Rough figures, taken from calculations and perturbed at random.

Approximate PBE0 puts the complex binding energy (Hf_La^• + Sr_La′ -> (Hf_La–Sr_La)^×, isolated defects minus complex) for a hafnium dopant on a lanthanum site adjacent to a strontium dopant on a lanthanum site in hexagonal La2O3 (P-3m1) at about 0.01 eV.
The approximate r2SCAN+rVV10 with HSE06 band edges number for the VBM of the film relative to the substrate of a film of Cu2WS4(001) [I-42m] on LaN(100) [Fm-3m] is -1.89 eV.
The approximate DFT (r2SCAN) data give the substitutional impurity energy in the second atomic plane of silicon, referenced to the principal interface site for Zn in place of Si at the interface of GaP on Si(001) (1.69×10¹⁴ per cm²) as 0.54 eV.
For zinc sitting on gallium or indium sites where the In0.25Ga0.75As layer meets the underlying GaAs(001) (1.56×10¹⁴ atoms/cm²), approximate DFT (r2SCAN) gives the segregation energy from bulk In0.25Ga0.75As as about 0.05 eV.
The approximate HSE06 + SOC VBM of the first layer relative to the second layer for the AlGaAs (Al content 56.25%)–AlGaAs (Al content 31.25%) heterointerface, strained to GaAs (001) is about -0.14 eV.
Going by approximate hybrid DFT (HSE06), the (−/+) transition level above the valence band for Ga on Al's site next to Zr on Al's site in alpha-Al2O3 (R-3c) should be 5.58 eV.
Note on interstitial H next to interstitial O in cubic Y2O3 (Ia-3): (+/2+) double donor level above the valence band with approximate DFT (r2SCAN) is -0.1 eV.
Q: What is the approximate hybrid DFT (HSE06) complex binding energy (neutral pair from neutral constituents, isolated defects minus complex) for an indium dopant on a gallium site adjacent to a magnesium dopant on a gallium site in α-GaN (remark: a level of In_Ga–Mg_Ga(0) may be missing)? A: 0.17 eV.
The short answer is that the approximate r2SCAN (Ansatz, relaxing) ΔE_seg per defect for a Σ17(223) grain boundary in Cu with Si in hole 1 and Si in hole 2 and its roomy atom taken out is -0.1 eV.
Note on a silicon-site vacancy adjacent to the lithium interstitial in alpha-quartz SiO2 (P3_221) (remark: the host may rearrange around v_Si–Li_i(0)): complex binding energy (V_Si′ + Li_i^• -> (V_Si–Li_i)^×, isolated defects minus complex) with approximate hybrid DFT (HSE06) is 2.3 eV.
Estimated barrier to long-range migration in three dimensions for vacancy-assisted diffusion of substitutional gold on tantalum sites in rock-salt TaC (approximate DFT (r2SCAN)): about 4.3 eV.
The approximate hybrid DFT (HSE06) functional places the complex binding energy (EF at the CBM, isolated defects minus complex) for Bi on Ge's site next to Ga on Ge's site in diamond-cubic Ge (Fd-3m) at 0.52 eV.
The approximate r2SCAN+rVV10 with HSE06 band edges result for the CBM of the film relative to the substrate of a film of LiNbO3(11-20) [R3c] on TiO2(100) [P4_2/mnm] is about 0.40 eV.
For the maximum E_saddle among steps that move the dopant for Ga migration by the vacancy mechanism in Ru (P63/mmc, hcp, on Ru's site, paired with a vacancy of Ru), the approximate DFT (r2SCAN) value is 0.32 eV.
According to approximate DFT (r2SCAN), the barrier to long-range migration in three dimensions for Au_i migration in zinc-blende GaAs (+1 charge state) equals about 0.57 eV.
In the approximate DFT (r2SCAN) description of Sb replacing N at the interface between Al0.25Ga0.75N and the GaN(0001) substrate (0.71×10¹⁴ atoms/cm²), the segregation energy from bulk GaN is 0.0 eV.
For Mg on In's site next to Sn on In's site in bixbyite In2O3 (Ia-3), approximate hybrid DFT (HSE06) gives the (0/+) donor level above the valence band as 0.21 eV.
